Estimated by a model fitted to DFT

1. Pm-3m LaCd(111) on Cmce KO(111): ML-predicted r2SCAN+rVV10 (remark: this method failed a lab check: work of separation) ideal work of separation 0.9 J/m²
2. Fm-3m ZrN(100) on Fm-3m NiSi2(111): ML-predicted r2SCAN+rVV10 ideal work of separation 2.2 J/m²
3. Ti3B4(001) [Immm]/NiSb(10-10) [P6_3/mmc] interface: ML-predicted r2SCAN+rVV10 ideal work of separation 2.4 J/m²
4. Fm-3m BaF2(110) on Fm-3m SrTe(100): ML-predicted r2SCAN+rVV10 ideal work of separation 0.4 J/m²
5. Pnma LaRhO3(001) on Fm-3m KBr(110): ML-predicted r2SCAN+rVV10 ideal work of separation 0.7 J/m²
6. Mg(0001) [P6_3/mmc]/As2Te3(001) [C2/m] interface: ML-predicted r2SCAN+rVV10 (remark: this method failed a lab check: work of separation) ideal work of separation 0.9 J/m²
7. CaGeN2(110) [I-42d]/KHoS2(0001) [R-3m] interface: ML-predicted r2SCAN+rVV10 ideal work of separation 0.6 J/m²
8. YB2(10-11) [P6/mmm]/NbIr(101) [P4/mmm] interface: ML-predicted r2SCAN+rVV10 ideal work of separation 3.5 J/m²